crystal & space group & method & ρ_0λ product [×10⁻¹⁶ Ω m²] \\
\hline
TiCr2Rh9 & P4/mmm & ML-r²SCAN & 8.6 \\